Estimated by a model fitted to DFT

We ran ML-HSE06 on the complex formed by Cl in an interstitial position and a La-for-Zn substitution in ZnSe (remark: shallow levels aren't counted) and found that its transition level below conduction band (+1/0) is 2.02 eV.

We ran ML-estimated HSE06 on Bi on Si's site next to interstitial Fe in diamond cubic Si (Fd-3m) (remark: shallow levels aren't counted) and found that its transition level above valence band (+1/0) is 1.05 eV.

We ran surrogate HSE06 on the complex formed by a N interstitial and a Mn-for-Al substitution in AlN and found that its binding energy (positive if they attract) (Fermi level at the valence band's top) is -0.98 eV.

We ran ML-predicted r2SCAN on W_i diffusion in bixbyite In2O3 (Ia-3) (triply positive) and found that its migration barrier is 1.75 eV.

We ran surrogate HSE06 on the complex formed by a Ca-for-Ti substitution and an Al-for-Ti substitution in rutile (TiO2) and found that its binding energy (positive if they attract) (Al_Ti(0) + Ca_Ti(0) → Al_Ti–Ca_Ti(0)) is 0.66 eV.

When the complex formed by Na in an interstitial position and a Zn-for-Si substitution in low quartz (SiO2) is calculated with ML-predicted HSE06, the binding energy (positive if they attract) (Zn_Si(-1) + Na_i(+1) → Zn_Si–Na_i(0)) is 1.64 eV.

We ran surrogate HSE06 on the complex formed by a Ga-for-B substitution and a F-for-N substitution in h-BN (P6_3/mmc) and found that its binding energy (positive if they attract) (F_N(-1) + Ga_B(-1) → F_N–Ga_B(-2)) is 3.16 eV.

We ran ML-predicted HSE06 on La on Ga's site next to interstitial F in InGaZnO4 (P2/m) (an ordered alloy) (remark: shallow levels aren't counted) and found that its transition level below conduction band (0/-1) is 2.01 eV.

We ran ML-predicted HSE06 on the complex formed by a Te-for-O substitution and a La-for-Hf substitution in zircon-type HfSiO4 (remark: shallow levels aren't counted) and found that its transition level above valence band (+1/0) is 2.21 eV.

When the complex formed by a S-for-O substitution and a Lu-for-Ga substitution in beta-Ga2O3 is calculated with surrogate HSE06 (remark: shallow levels aren't counted), the transition level above valence band (+5/+4) is 0.46 eV.

We ran ML-HSE06 on the complex formed by a Li-for-Al substitution and a F-for-O substitution in theta-Al2O3 (C2/m) (remark: shallow levels aren't counted) and found that its transition level above valence band (0/-1) is 1.04 eV.

We ran estimated HSE06 on the complex formed by Li in an interstitial position and a missing P atom in InP and found that its binding energy (positive if they attract) (v_P(-1) + Li_i(+1) → v_P–Li_i(0)) is 0.66 eV.